compound	functional	remark	φBn [eV]
As(0001) contact to ML phosphorene	ML-r²SCAN+rVV10 with HSE06 band edges	this method failed a lab check	0.6
Cu(111) contact to ML PtS₂	ML-r²SCAN+rVV10 with HSE06 band edges	this method failed a lab check	1.0
Cd(101̄0) contact to ML BiOCl	ML-r²SCAN+rVV10 with HSE06 band edges	this method failed a lab check	-0.3
VSe₂ contact to ML BiOBr	ML-r²SCAN+rVV10 with HSE06 band edges	this method failed a lab check	0.3